Properties predicted by machine learning for real and hypothetical materials (not first-principles results)

Compound  Symmetry  Case  Method  Result
triclinic Rb4HgCdSn2  P-1  -  ML-r²SCAN+rVV10  bulk modulus B0 13.4 GPa
orthorhombic Cr3C2Au  Immm  (1 0 0) face  an ML model of the study of adsorption in HSE06 (starting from r²SCAN's structures)  HSE06 ΔE_ads(Cl) -1.44 eV